ML estimates (not first-principles results):

At the ML-r2SCAN level, Pb3Ca on amorphous HfO2 (remark: a learned potential made the glass) shows a unrelaxed work of separation of 1.59 J/m².